Machine-learning estimates, not calculations

{"compound": "cuprite dicopper oxide", "system": "complex of substitutional Na on the Cu site and a Mn interstitial", "method": "ML-HSE06 hybrid DFT", "pair binding energy for (Na_{Cu}–Mn_{i})^2+ from Na_{Cu}^0 + Mn_{i}^2+ (positive means attraction) [eV]": 0.26}
{"compound": "4H-carborundum", "space_group": "P6_3mc, hexagonal", "system": "complex of substitutional As on the C site and substitutional Sc on the Si site", "method": "ML-estimated HSE06 hybrid DFT", "pair binding energy for neutral defects (positive means attraction) [eV]": 3.24}
{"compound": "h-boron nitride", "space_group": "P6_3/mmc, hexagonal", "system": "complex of substitutional Be on the B site and a K interstitial", "method": "surrogate HSE06 hybrid DFT", "pair binding energy for EF at midgap (positive means attraction) [eV]": 1.66}
{"compound": "w-aluminium nitride", "system": "complex of substitutional Si on the Al site and substitutional Zn on the Al site", "method": "surrogate HSE06 hybrid DFT", "pair binding energy for (Si_{Al}–Zn_{Al})^+ from Si_{Al}^+ + Zn_{Al}^0 (positive means attraction) [eV]": 0.16}
{"compound": "baddeleyite-type hafnium dioxide", "system": "complex of substitutional Lu on the Hf site and a N interstitial", "method": "ML-estimated HSE06 hybrid DFT", "pair binding energy for (Lu_{Hf}–N_{i})^4- from Lu_{Hf}^- + N_{i}^3- (positive means attraction) [eV]": -0.39}
{"compound": "monoclinic zirconium oxide", "system": "complex of substitutional Y on the Zr site and a C interstitial", "method": "ML-predicted HSE06 hybrid DFT", "pair binding energy for (Y_{Zr}–C_{i})^- from Y_{Zr}^- + C_{i}^0 (positive means attraction) [eV]": 0.27}
{"compound": "elemental silicon-I", "system": "complex of a Co interstitial and a Co interstitial", "method": "ML-predicted HSE06 hybrid DFT", "pair binding energy for EF at midgap (positive means attraction) [eV]": -0.26}
{"compound": "zinc-blende aluminium arsenide", "space_group": "F-43m, cubic", "system": "complex of substitutional Se on the As site and a vacant Al site", "method": "ML-HSE06 hybrid DFT", "pair binding energy for (Se_{As}–Va_{Al})^+ from Se_{As}^+ + Va_{Al}^0 (positive means attraction) [eV]": 0.53}
{"compound": "diamond-cubic germanium", "system": "complex of a Mg substitutional and a Cu interstitial", "method": "ML-estimated HSE06 hybrid DFT", "pair binding energy for (Mg_{Ge}–Cu_{i})^- from Mg_{Ge}^2- + Cu_{i}^+ (positive means attraction) [eV]": 0.77}
{"compound": "alpha-quartz silicon(IV) oxide", "space_group": "P3_221, trigonal", "system": "complex of substitutional Cd on the Si site and a Li interstitial", "method": "ML-HSE06 hybrid DFT", "pair binding energy for neutral defects (positive means attraction) [eV]": 7.42}
{"compound": "tetragonal tin(II) oxide", "system": "complex of substitutional In on the Sn site and substitutional Zr on the Sn site", "method": "ML-HSE06 hybrid DFT", "pair binding energy for EF at midgap (positive means attraction) [eV]": 0.02}
{"compound": "β-trisilicon tetranitride", "space_group": "P6_3/m, hexagonal", "system": "complex of substitutional La on the Si site and an O interstitial", "method": "ML-predicted HSE06 hybrid DFT", "pair binding energy for EF at the VBM (positive means attraction) [eV]": 1.44}
{"compound": "rutile tin(IV) oxide", "system": "complex of substitutional Re on the Sn site and substitutional Ta on the Sn site", "method": "estimated HSE06 hybrid DFT", "pair binding energy for (Re_{Sn}–Ta_{Sn})^3+ from Re_{Sn}^2+ + Ta_{Sn}^+ (positive means attraction) [eV]": -0.54}
{"compound": "carbon (C)", "space_group": "Fd-3m, cubic", "system": "complex of a B substitutional and a Ni substitutional", "method": "surrogate HSE06 hybrid DFT", "pair binding energy for (B_{C}–Ni_{C})^- from B_{C}^- + Ni_{C}^0 (positive means attraction) [eV]": 0.07}
{"compound": "molybdenite (molybdenum(IV) sulfide)", "space_group": "P6_3/mmc, hexagonal", "system": "complex of substitutional Al on the Mo site and a Cu interstitial", "method": "ML-HSE06 hybrid DFT", "pair binding energy for neutral defects (positive means attraction) [eV]": 1.94}
{"compound": "zinc-blende ZnS", "space_group": "F-43m", "system": "Ge on Zn's site next to Y on Zn's site", "method": "estimated HSE06 hybrid DFT", "pair binding energy for (Ge_{Zn}–Y_{Zn})^+ from Ge_{Zn}^0 + Y_{Zn}^+ (positive means attraction) [eV]": 0.33}